This document contains no calculations or measurements, only machine-learned estimates of what each named method would give. Some random noise has been added.

Turning to an interstitial Al atom where gold (fcc) meets silicon(110) (remark: an idealized interface), the ML-r2SCAN segregation energy per atom (most stable interface position minus a position inside the semiconductor) amounts to -4.1 eV.
For Sb substituting for Ge at the interface that germanium(110) forms with Zr5Ge3 (remark: an idealized interface), the interface segregation energy expected from ML-r2SCAN is -1.3 eV.
Turning to Se on Si's site next to W on Si's site in diamond cubic Si (Fd-3m), the ML-HSE06 complex binding energy for neutral pair from neutral constituents (positive = bound) amounts to about 1.77 eV.
With the ML-r2SCAN functional, the interface segregation energy (lowest-energy interface site minus semiconductor bulk site) for the N_i defect sitting between the YGa6 (relaxed from COD 1523759) film and the silicon(100) surface (remark: an idealized interface) works out to -2.76 eV.
The bulk-to-interface segregation energy for Ni at an interstitial site at the interface that germanium(100) forms with lanthanum (remark: an idealized interface), according to ML-r2SCAN, is about -2.9 eV.
When an interface between ruthenium dioxide (rutile type) and germanium(100) containing a single Co interstitial (remark: an idealized interface) is treated with ML-r2SCAN, the segregation energy is -0.9 eV.
With the ML-HSE06 functional, the sequential binding energy (energy with which the preformed neutral cluster holds one further neutral interstitial) for silicon containing one Ta atom in an interstitial position attached to a vacancy with one Bi on neighbouring lattice sites works out to about 2.7 eV.
Our ML-HSE06 estimate of the interstitial trapping energy (energy before capture minus energy after, neutral charge states throughout) for diamond-cubic Ge containing the Co interstitial attached to a monovacancy with one P substituted in its first shell is 3.6 eV.
Next is interstitial S in the interfacial region of lead/silicon(110) (remark: an idealized interface), where ML-r2SCAN puts the interface segregation energy (lowest-energy interface site minus semiconductor bulk site) at -3.2 eV.
The entry for cadmium(0001) deposited over C at an areal density of 8.6 nm^-2 on B-terminated niobium diboride (0001) (aluminium diboride structure) (remark: this method has passed no lab check, and failed one on pairs that react) records the ML-r²SCAN+rVV10 interfacial work of separation (both surfaces relaxed, impurity retained by the one that binds it more strongly) as 0.9 J/m².
With the ML-r2SCAN functional, the interface segregation energy (lowest-energy interface site minus semiconductor bulk site) for As occupying one Si site at the interface of NbCrN (relaxed from COD 1528599) on silicon(100) (remark: an idealized interface) works out to -0.76 eV.
Note on a defect pair of a Ga dopant on a Hf site and a Si dopant on a Hf site in monoclinic HZO (HfZrO<sub>4</sub>) (Pc, ordered alloy phase): pairing energy (neutral pair from neutral constituents, positive if bound) with ML-HSE06 is 1.2 eV.
The ML-HSE06 value of the total binding energy for the dopant-decorated vacancy SeB2V in Si (remark: all defects neutral) is 4.40 eV.
In the case of an Y-vacancy complex (VC–YC) in cubic diamond (carbon), the complex binding energy (neutral pair from neutral constituents, energy released on pairing) from ML-HSE06 is 8.9 eV.
Applied to the complex formed when an interstitial C atom joins a complex of one vacancy and one P on adjoining lattice sites in Ge (remark: all defects neutral), ML-HSE06 gives the interstitial-to-cluster binding energy as 3.9 eV.
